crystal, symmetry, theory, remark, predicted band gap [eV]
MnVDyO6, P-31c, ML-HSE06, 4f levels left out, 2.9
K3VTe4, Pnma, ML-HSE06, -, 1.5
Rb3Sb, P63/mmc, ML-HSE06+D3, -, 0.6
rhombohedral Ba₂Pt₆BSb, R3̄m, ML-HSE06, -, 0.0
monoclinic Ti₂₆H₂₈Cl₂N₄O₂RuS₂, C2, ML-HSE06, -, 0.1
monoclinic Ca₃Gd₃MnAlF₂₀, C2/c, ML-HSE06, -, 6.2
monoclinic MnTi₂Se₂S₂, C2/m, ML-HSE06, -, 0.4
monoclinic NaLuP₂S₆, C2, ML-HSE06, -, 3.7
orthorhombic In₂Ni₂O₅, Fmmm, ML-HSE06, -, 2.1
Na8Te4S3O9, P21/m, ML-HSE06, -, 3.3
Gd2Mg2BeO6, Cm, ML-DD-r2SCANH with spin-orbit coupling, -, 6.5
monoclinic Sr₂NdSbO₆, C2/m, ML-HSE06, 4f levels left out, 5.4
Ca2CrSe3, Pnma, ML-HSE06, -, 0.4
BaMg2Sb2, P-3m1, ML-HSE06, -, 1.3
K2GeBr6, Fm-3m, ML-HSE06, -, 1.6
orthorhombic BaCd₂TiO₅, Immm, ML-HSE06, -, 3.3
monoclinic BaCaSn₄O₁₀, Cm, ML-HSE06, -, 3.4
orthorhombic CdS₂, Pbca, ML-HSE06, -, 2.0
tetragonal TaTi₆Te₈, I4cm, ML-HSE06, -, 0.0
orthorhombic C₁₂H₁₂DyNaO₁₂, C222₁, ML-HSE06, 4f levels left out, 4.1
AgNO3, R3c, ML-HSE06, -, 3.7
monoclinic Ca₃NiPa₂N₆, C2/m, ML-HSE06, -, 2.3
tetragonal Sc₃As₂S, I4/mcm, ML-HSE06, -, 0.0
Rb3MgTl2Tc2IrF18, P-1, ML-HSE06, -, 3.3